According to ML-r2SCAN meta-GGA, Sr at infinite dilution in cubic Ag (Fm3̄m, #225) has a solution energy relative to the elemental solute of 0.2 eV. At the ML-HSE06 hybrid DFT level, the (117) face of orthorhombic Tl₂WO₆ (Aea2, #41) (from the bulk band edges) shows an ionization potential of 8.0 eV. At the ML-r2SCAN+rVV10 level, orthorhombic BaSr₃S₄ (Cmmm, #65) shows a formation energy of -2.5 eV/atom. According to ML-r2SCAN meta-GGA, the (130) surface of Ti4MoC5 (I4/m) has a workfunction of 4.0 eV. At the ML-r2SCAN+U level, Si2O(NbO4) (P63/mmc) shows a predicted bandgap energy of 1.0 eV. According to ML-r2SCAN+rVV10 with HSE06 band edges, the hexagonal KSnAs(101̄0)/tetragonal BaAu₂O₄(100) heterojunction has a valence-band offset (film minus the substrate) of 2.0 eV. According to ML-r2SCAN meta-GGA, Zr3Ga on amorphous HfO2 with 2 O/nm² between them (remark: a learned potential made the glass; this method failed a lab check) has an effective workfunction Φ_eff of 3.6 eV. At the ML-r2SCAN meta-GGA level, tetragonal Al₁₂Cr₄FeCo₂Ru₅ (I4/m, #87) shows a predicted bandgap energy of 0.0 eV. According to ML-r2SCAN+rVV10, melt-quenched amorphous Ti₁₆.₃Si₁₅.₆Ca₂O₆₆ (remark: a learned potential made the glass) has an energy of formation ΔEf of -3.1 eV/atom. At the ML-r2SCAN meta-GGA level, the (100) face of tetragonal Th₂Zr₅TaB₄C₈ (P4₂/n, #86) shows a surface energy γ of 2.1 J/m². According to ML-r2SCAN+U, trigonal VSi₂B₂O₈ (P3̄, #147) (evaluated at temperature T = 300 K) has an isotopically pure κph of 24 W/(m K). According to an ML model of a dielectric-dependent hybrid + spin-orbit coupling, the BaTiO₃–BaHf₀.₂₅Ge₀.₇₅O₃ heterointerface, (001) orientation, at the in-plane lattice constant of BaTiO₃ (remark: this method failed a lab check) has a conduction-band offset (second layer minus the first layer) of 0.0 eV. According to ML-r2SCAN meta-GGA, the HfO₂/Al₃Os interface (remark: a learned potential made the glass) has an ideal work of separation with unrelaxed surfaces of 2.2 J/m². At the ML-r2SCAN meta-GGA level, monoclinic TbIr₃Sn₇ (C2/m, #12) shows a plasma frequency ωp of 2.5 eV. At the ML-r2SCAN meta-GGA level, a K contact to GaAs(001) shows an interfacial energy of -0.3 J/m². At the ML-r2SCAN+rVV10 level, P63/mmc Zr(10-11) on Pm-3m LaCd(110) (remark: this method failed a lab check) shows a work of interfacial separation of 2.5 J/m².